Estimated by a model fitted to DFT

Compound, Space group, System, Functional, Binding energy evaluated at the host's own trapped hole's level [eV]
monoclinic HfO2, P21/c, Mn interstitial adjacent to the O monovacancy, ML-estimated HSE06, -1.87